At the ML-r²SCAN level, InAg3F6 (No. 14) shows a formation energy of -1.81 eV per atom.

According to ML-r²SCAN, Sc5HfAl2 (Pbam) has a formation energy of -0.24 eV per atom.

At the ML-r²SCAN+rVV10 level, CsH2Br (Pmmn) shows a formation energy of -0.94 eV per atom.

According to ML-r²SCAN+rVV10, Ti3C2N (No. 71) has a formation energy of -1.40 eV per atom.

According to ML-r²SCAN, C15H22O (No. 4) has a formation energy of -0.13 eV per atom.

According to ML-r²SCAN+rVV10, Al2Cs3As3 (No. 12) has a formation energy of -0.72 eV per atom.

According to ML-r²SCAN+rVV10, Bi2CuSr6 (No. 189) has a formation energy of -0.58 eV per atom.

According to ML-r²SCAN, YPt5Sb (R-3) has a formation energy of -0.73 eV per atom.